| compound | method | remark | EWF [eV] |
|---|---|---|---|
| Re3W on amorphous HfSiO4 | ML-r2SCAN meta-GGA | a learned potential made the glass; this method failed a lab check | 4.36 |
| crystalline AlBa/Al2O3 | ML-r2SCAN meta-GGA | a learned potential made the glass; this method failed a lab check | 3.19 |
| crystalline ZrC/ZrO2 | ML-r2SCAN meta-GGA | a learned potential made the glass; this method failed a lab check | 4.39 |
| crystalline MoRuN2/Al2O3 | ML-r2SCAN meta-GGA | a learned potential made the glass; this method failed a lab check | 4.08 |
| crystalline NbTaC2 on amorphous Al2O3 with 2 O/nm² between them | ML-r2SCAN meta-GGA | a learned potential made the glass; this method failed a lab check | 5.06 |
| IrNi on amorphous ZrO2 | ML-r2SCAN meta-GGA | a learned potential made the glass; this method failed a lab check | 4.63 |
| crystalline Ta3Mo/HfSiO4 | ML-r2SCAN meta-GGA | a learned potential made the glass; this method failed a lab check | 4.17 |
| crystalline TaW/Al2O3 | ML-r2SCAN meta-GGA | a learned potential made the glass; this method failed a lab check | 4.17 |
| WSi/SiO2 | ML-r2SCAN meta-GGA | a learned potential made the glass; this method failed a lab check | 4.37 |
| Lu3Nb/HfO2 | ML-r2SCAN meta-GGA | a learned potential made the glass; this method failed a lab check | 3.30 |
| AgAl on amorphous HfO2 | ML-r2SCAN meta-GGA | a learned potential made the glass; this method failed a lab check | 3.52 |
| crystalline WZn on amorphous ZrO2 | ML-r2SCAN meta-GGA | a learned potential made the glass; this method failed a lab check | 3.85 |
| AuGa/Al2O3 | ML-r2SCAN meta-GGA | a learned potential made the glass; this method failed a lab check | 4.16 |
| crystalline PtWIr2/HfO2, interfacial oxygen 4.5 nm⁻² | ML-r2SCAN meta-GGA | a learned potential made the glass; this method failed a lab check | 5.33 |
| Sc3Ti/ZrO2, interfacial oxygen 2 nm⁻² | ML-r2SCAN meta-GGA | a learned potential made the glass; this method failed a lab check | 3.52 |
| MoTa on amorphous HfO2 with 7 O/nm² between them | ML-r2SCAN meta-GGA | a learned potential made the glass; this method failed a lab check | 4.20 |
| crystalline WTcOs2/HfO2 | ML-r2SCAN meta-GGA | a learned potential made the glass; this method failed a lab check | 4.34 |
| Sr3Mo on amorphous SiO2 | ML-r2SCAN meta-GGA | a learned potential made the glass; this method failed a lab check | 2.91 |
| Co3Os/HfSiO4 | ML-r2SCAN meta-GGA | a learned potential made the glass; this method failed a lab check | 4.54 |
| AuCr on amorphous Al2O3 with 4.5 O/nm² between them | ML-r2SCAN meta-GGA | a learned potential made the glass; this method failed a lab check | 5.31 |
| OsTa/ZrO2 | ML-r2SCAN meta-GGA | a learned potential made the glass; this method failed a lab check | 4.05 |
| Bi3Rh on amorphous ZrO2 | ML-r2SCAN meta-GGA | a learned potential made the glass; this method failed a lab check | 4.33 |
| Cr3Bi/ZrO2 | ML-r2SCAN meta-GGA | a learned potential made the glass; this method failed a lab check | 4.20 |
| NiTa/ZrO2 | ML-r2SCAN meta-GGA | a learned potential made the glass; this method failed a lab check | 4.01 |